Machine-learning estimates, not calculations

crystal	symmetry	case	method	result
GaP	F-43m	migration of interstitial S, zinc-blende, charge +1	ML-r2SCAN	diffusion barrier 1.26 eV
BeO	P63mc	F migration by the vacancy mechanism, wurtzite, on O's site, paired with a vacancy of O, charge +3	estimated HSE06	migration barrier 2.03 eV
SrTiO3	I4/mcm	Mo migration by the interstitial mechanism, tetragonal, charge +2	ML-predicted r2SCAN	energy barrier for diffusion (excluding formation) 1.78 eV
SiC	P63mc	Hf_C–V_C complex [+4], 4H	surrogate r2SCAN	migration barrier 4.22 eV
ZrN	-	interstitial B, rock-salt	surrogate r2SCAN	activation energy for migration 1.58 eV
WSe2	P63/mmc	migration of interstitial Cu, bulk 2H, charge +1	ML-r2SCAN	migration energy 0.63 eV
YF3	-	interstitial I in the -1 charge state, orthorhombic	ML-predicted HSE06	kinetic barrier to long-range diffusion 0.85 eV
Y2O3	Ia-3	Cu interstitial [-1], bixbyite	ML-r2SCAN	migration barrier 1.16 eV
Sc2O3	Ia-3	Be migration by the vacancy mechanism, bixbyite, on Sc's site, paired with a vacancy of Sc, charge -4	ML-r2SCAN	rate-limiting migration barrier 1.99 eV
C54 TiSi2	-	As on Ti moving with a neighbouring V_Ti	ML-r2SCAN	migration barrier 3.61 eV
Y3Al5O12	-	interstitial Te [0], garnet	ML-HSE06	energy barrier for diffusion (excluding formation) 0.8 eV
Co	-	P_Co with a neighbouring V_Co, hcp	ML-estimated r2SCAN	migration enthalpy 0.88 eV